Surrogate-model predictions

crystal  case  method  pairing energy ((Sr(C)–vanadium(Si))^0 formed from Sr(C)^0 + vanadium(Si)^0, energy released on pairing) [eV]
4H-SiC  complex of vanadium at the Si position and Sr at the C position  ML-predicted hybrid DFT (HSE06)  1.84